Estimates for ideal, clean interfaces

crystal  functional  remark  work of separation W_sep [J/m^2]
Rh(111) (Fm-3m)/NaHoS2(10-14) (R-3m) interface  estimated r2SCAN+rVV10  this method failed a lab check: work of separation  1.55
LaPd3(111) (Pm-3m)/GeTe(100) (Fm-3m) interface  estimated r2SCAN+rVV10  this method failed a lab check: work of separation  1.81
Ti(0001) (P63/mmc)/AuI(001) (P42/ncm) interface  estimated r2SCAN+rVV10  this method failed a lab check: work of separation  1.47
TiRu(111) (Pm-3m)/W(110) (Im-3m) interface  estimated r2SCAN+rVV10  -  4.95
PrMg2(111) (Fd-3m)/TiC(100) (Fm-3m) interface  estimated r2SCAN+rVV10  -  2.12
Fm-3m CdO(100) on Fm-3m RbH(100)  estimated r2SCAN+rVV10  -  0.49
Li2O(111) (Fm-3m)/MgPSe3(0001) (R-3) interface  estimated r2SCAN+rVV10  -  0.33
Pm-3m LaCd(110) on R-3m Ba3V2O8(0001)  estimated r2SCAN+rVV10  this method failed a lab check: work of separation  0.67
TaN(10-11) (P-6m2)/LiBr(100) (Fm-3m) interface  estimated r2SCAN+rVV10  this method failed a lab check: work of separation  0.99
MgAu(110) (Pm-3m)/ScGe2(021) (Cmcm) interface  estimated r2SCAN+rVV10  -  1.71
BaZrO3(100) (Pm-3m)/OsSb2(101) (Pnnm) interface  estimated r2SCAN+rVV10  -  1.15
Os(0001) on Ni2Si(101) (Co2Si structure)  estimated r2SCAN+rVV10  this method has passed no lab check, and failed one on pairs that react  4.79
I4/mcm RbN3(101) on P42/mnm SnO2(100)  estimated r2SCAN+rVV10  -  0.68
PtO2(100) (Pnnm)/LaAlO3(10-14) (R-3c) interface  estimated r2SCAN+rVV10  -  3.02
TiSi2(010) (Cmcm)/In2Ge2O7(111) (C2/m) interface  estimated r2SCAN+rVV10  this method failed a lab check: work of separation  2.45
Ti2AlN(0001) (P63/mmc)/Pt2Si3(0001) (P63/mmc) interface  estimated r2SCAN+rVV10  -  4.28
YB6(111) (Pm-3m)/ZnFe2O4(111) (Fd-3m) interface  estimated r2SCAN+rVV10  this method failed a lab check: work of separation  1.58
TaP(101) (I41md)/DyH2(111) (Fm-3m) interface  estimated r2SCAN+rVV10  -  2.47
Ni3B(010) (Pnma)/MoSi2(110) (I4/mmm) interface  estimated r2SCAN+rVV10  -  4.87
Hf5Si3(10-10) (P63/mcm)/MoS2(0001) (P63/mmc) interface  estimated r2SCAN+rVV10  this method failed a lab check: work of separation  2.02
Pm-3n Cr3Si(111) on Fm-3m TaC(100)  estimated r2SCAN+rVV10  -  4.15
TiSi2(001) (Fddd)/Te2O5(001) (P21) interface  estimated r2SCAN+rVV10  this method failed a lab check: work of separation  2.03
Ta3B2(110) (P4/mbm)/CdS(10-10) (P63mc) interface  estimated r2SCAN+rVV10  this method failed a lab check: work of separation  2.25
SrCO3(101) (Pnma)/ZrO2(100) (Pca21) interface  estimated r2SCAN+rVV10  -  1.07
ScAl3(111) (Pm-3m)/NbIr3(111) (Pm-3m) interface  estimated r2SCAN+rVV10  -  4.99
ZrMo2(111) (Fd-3m)/KH(100) (Fm-3m) interface  estimated r2SCAN+rVV10  this method failed a lab check: work of separation  1.18
P63/mmc Pt2Si3(10-10) on R-3m NaYS2(10-14)  estimated r2SCAN+rVV10  this method failed a lab check: work of separation  0.8
Bi(0001) (R-3m)/Ti2GaN(0001) (P63/mmc) interface  estimated r2SCAN+rVV10  -  1.72
VRh3(100) (Pm-3m)/WB(112) (I41/amd) interface  estimated r2SCAN+rVV10  -  5
CoAl(110) (Pm-3m)/Mo2GaC(10-12) (P63/mmc) interface  estimated r2SCAN+rVV10  -  3.14
NbPd3(001) (I4/mmm)/Cu3Au(100) (Pm-3m) interface  estimated r2SCAN+rVV10  -  4.67
MgPd(100) (Pm-3m)/AlInP2(100) (P-4m2) [zincblende (110)] interface  estimated r2SCAN+rVV10  this method failed a lab check: work of separation  2.42